Approximate values from a learned model for materials that may not exist.

With ML-r2SCAN with HSE06 band edges, we obtain for the TaGe2/GaN(10-10) interface (remark: this method failed a lab check) an electron barrier of 0.75 eV.
With ML-DFT (r2SCAN), we obtain for the (01-11) surface of Sn2Ru2Mg [P-3m1] a surface energy of 1.13 J/m2.
With ML-hybrid DFT (HSE06), we obtain for Cd vacancy in Be3CdFe2Se5S3 [Cc] (remark: further charges may be stable) a transition level above valence band (0/-1) of 0.44 eV.
With ML-DFT (r2SCAN), we obtain for CaAg4Pt2 [I4/mmm] a formation energy of -0.28 eV/atom.
With ML-r2SCAN with HSE06 band edges, we obtain for the YS/CdSe(10-10) interface (remark: this method failed a lab check) an electron barrier of -0.21 eV.
Calculations on Bi2Ni3Mg4O10 [P1] with ML-r2SCAN+U yield a hole mass of 1.94 m_e.
Calculations on AlGaB2N4 [I4mm] with ML-r2SCAN, without spin-orbit coupling, over all directions yield an electron effective mass of 0.47 m_e.
With ML-DFT (r2SCAN), we obtain for InPO4 [P2/c] (remark: without LO-TO splitting) a highest zone-center phonon of 1139 cm-1.
Calculations on CaSr2Cl6 [P-31m] (temperature: 300) with ML-r2SCAN+rVV10 yield a mean lattice thermal conductivity with one isotope of each element at 300 K by the Boltzmann equation in r2SCAN of 1.41 W/(m K).
Calculations on PbTi0.25Ge0.75O3/KTaO3 on SrZr0.5Hf0.5O3(001) with an ML model of a dielectric-dependent hybrid + SOC (remark: this method failed a lab check) yield a hole barrier from the first layer into the second of 0.72 eV.
Calculations on a SrNb4O6(001) [P4/mmm] contact on CoAsS(010) [Pca2_1] with ML-r2SCAN+rVV10 with HSE06 band edges (remark: this method failed a lab check) yield an electron barrier of 0.60 eV.
With ML-r2SCAN+rVV10, we obtain for C6H12N4Rh [P2_1] an electron effective mass of 14.3 m_e.
With an ML model of a dielectric-dependent hybrid + SOC, we obtain for LaAl0.25Lu0.75O3/LaScO3 on a (001) BiInO3 substrate (remark: this method failed a lab check) an electron barrier from the first layer into the second of -0.74 eV.
With ML-DFT (r2SCAN), we obtain for amorphous Ge0.96Ti0.04Ox (remark: a learned potential made the glass) an estimated gap with tail states of 3.81 eV.
Calculations on Ba4GeAs4 [P-43n] with ML-r2SCAN+rVV10 (remark: without LO-TO splitting) yield a highest zone-center phonon of 226 cm-1.
Calculations on Ag3ScGe3B6O18 [Cmc2_1] with ML-hybrid DFT (HSE06) yield an electronic permittivity of 3.23.
Calculations on a-SiO2/(Eu,Pr)Ox/a-HfO2 (Eu:Pr = 75:25 in the interlayer) with ML-DFT (r2SCAN) (remark: a learned potential made the glass; this method failed a lab check; the HfO2 is largely crystalline) yield a threshold shift of -0.457 V.
With ML-r2SCAN+rVV10, we obtain for amorphous Ta0.48Si0.43Al0.09O2.19 (remark: a learned potential made the glass) a density of 4.90 g/cm³.
With ML-BEEF-vdW, on RPBE's structures, we obtain for the (001) surface of Fe16V3HfSi8 [P2_1/m] an adsorption energy of OH by BEEF-vdW of -1.27 eV.
With ML-r2SCAN+rVV10, we obtain for amorphous Zn0.51In0.37Al0.12O1.24 (remark: a learned potential made the glass) a Young's modulus of 102 GPa.
With an ML model of the study of adsorption in HSE06+D4 (starting from r2SCAN+rVV10's structures), we obtain for the (211) surface of Cd2MgSe3 [Imm2] an adsorption energy of S by HSE06+D4 of 0.57 eV.
Calculations on migration of the P vacancy in Si7TaP8 [Fm-3m] (path: the easiest) with ML-r2SCAN on a learned potential's paths yield a migration barrier of 1.39 eV.
With ML-DFT (r2SCAN), we obtain for Ag3V2Li3Se8 [P-43m] (at 300 K) an isotopically pure lattice thermal conductivity of 1.15 W/(m K).
Calculations on La as a dilute alloying solute in Ti [P6_3/mmc] with ML-DFT (r2SCAN) yield a heat of solution from its element of 1.86 eV.
With ML-DFT (r2SCAN), we obtain for CdAg7Li4 [P-1] a bulk modulus of 62 GPa.
Calculations on In2O3(11−20) (corundum structure) covered by TiN(001) with ML-r2SCAN+rVV10 (remark: this method failed a lab check) yield a work of separation of 2.02 J/m².
With ML-r2SCAN+rVV10, we obtain for NbAlO4 [P-42_1m] an electron effective mass of 1.32 m_e.
Calculations on Al4YCsCTe6 [F-43m] with ML-DD-RSH-CAM with spin-orbit coupling yield an estimated band gap of 1.67 eV.
Calculations on PtRb2O4 [Pnma] with ML-DFT (r2SCAN) (remark: without LO-TO splitting) yield a highest zone-center phonon of 802 cm-1.
With ML-r2SCAN+rVV10, we obtain for Cu3Ge(001) [Pmmn] grown on SiC2N4(111) [Pn-3m] (remark: this method failed a lab check) a work of separation of 0.86 J/m².
Calculations on ScRuPtIn [F-43m] with ML-DFT (r2SCAN) yield a formation energy of -0.78 eV/atom.
Calculations on In0.0625Al0.3125Ga0.625N/In0.25Ga0.75N on ZnO(0001) with ML-HSE06 + SOC (remark: this method failed a lab check) yield an electron barrier from the first layer into the second of -0.79 eV.